crystal & functional & remark & estimated Tauc gap [eV] \\
\hline
hafnium calcium magnesium scandium oxide glass (Hf$_{0.49}$Ca$_{0.23}$Mg$_{0.17}$Sc$_{0.11}$O$_{1.545}$) & ML-r²SCAN with HSE06's shift & a learned potential made the glass; this method failed a lab check & 5.55 \\